Estimates for ideal, clean interfaces

| formula | method | remark | ideal work of separation [J m-2] |
|---|---|---|---|
| Pm-3m HoTl(110) on R-3m GeSb2Te4(0001) | ML-predicted r2SCAN+rVV10 | this method failed a lab check: work of separation | 1.18 |
| YSi (010) on top of Ca₃PN (110) | ML-predicted r2SCAN+rVV10 | this method failed a lab check: work of separation | 1.28 |
| Cmcm CrB(010) on Fm-3m Ir(110) | ML-predicted r2SCAN+rVV10 | - | 5.39 |
| BaAg₅ (101̄0) on top of BaMg₂P₂ (0001) | ML-predicted r2SCAN+rVV10 | this method failed a lab check: work of separation | 1.16 |
| La₁₀Si₈O₃ (101̄0) on top of Co₂Si (100) | ML-predicted r2SCAN+rVV10 | - | 3.92 |
| TiSi₂ (010) [Cmcm] on top of NbRh₃ (100) | ML-predicted r2SCAN+rVV10 | - | 4.88 |
| P63/mmc ScTe(10-10) on Pnma MoGe2(100) | ML-predicted r2SCAN+rVV10 | - | 1.06 |
| CaTi₂O₄ (001) on top of TaN (101̄0) [P6̄2m] | ML-predicted r2SCAN+rVV10 | - | 3.07 |
| P63/mmc Zr2InN(0001) on R-3m PtCoO2(01-12) | ML-predicted r2SCAN+rVV10 | - | 4.45 |
| Sr₂SnS₄ (010) on top of HfSe₃ (101̄) | ML-predicted r2SCAN+rVV10 | - | 0.42 |
| I4/mcm Ba3SiO5(112) on F-43m SiC(110) | ML-predicted r2SCAN+rVV10 | - | 0.89 |
| fcc Co (111) on top of cubic ZnS (111)A | ML-predicted r2SCAN+rVV10 | this method failed a lab check: work of separation | 1.54 |
| Pt (111) on top of RbLuO₂ (0001) | ML-predicted r2SCAN+rVV10 | this method failed a lab check: work of separation | 0.72 |
| ZnTe (110) on top of CsS (101) | ML-predicted r2SCAN+rVV10 | - | 0.4 |
| NbB (010) on top of NiSb (101̄0) | ML-predicted r2SCAN+rVV10 | - | 2.93 |
| Si₂CN₄ (100) on top of MgWO₄ (010) | ML-predicted r2SCAN+rVV10 | - | 1.39 |
| Y₂Si₂O₇ (111) covered by Ce (111) | ML-predicted r2SCAN+rVV10 | this method failed a lab check: a work of adhesion's change between two substrates | 1.51 |
| GdTaO₄ (010) on top of MgTi₂O₅ (001) | ML-predicted r2SCAN+rVV10 | - | 1.19 |
| Cd(0001) on WSi2(110) (molybdenum disilicide structure) | ML-predicted r2SCAN+rVV10 | this method has passed no lab check, and failed one on pairs that react | 1.54 |
| Ba₃As₂O₈ (0001) on top of HfSe₂ (0001) | ML-predicted r2SCAN+rVV10 | - | 0.27 |
| Ni (111) on top of PdSb₂ (111) | ML-predicted r2SCAN+rVV10 | - | 2.59 |
| Co₂FeAl (100) on top of K₂SiF₆ (111) | ML-predicted r2SCAN+rVV10 | this method failed a lab check: work of separation | 0.26 |
| LaZn₅ (0001) on top of hexagonal GaN (101̄0) | ML-predicted r2SCAN+rVV10 | this method failed a lab check: work of separation | 2 |
| TaN (101̄0) [P6̄2m] on top of Pt (111) | ML-predicted r2SCAN+rVV10 | - | 4.56 |